{"formula": "FrAg3S2", "sg": "P-3m1, trigonal", "case": "H_i", "xc": "ML-HSE06 hybrid DFT", "remark": "further charges may be stable", "(0/+) charge transition level above the VBM [eV]": 1.58}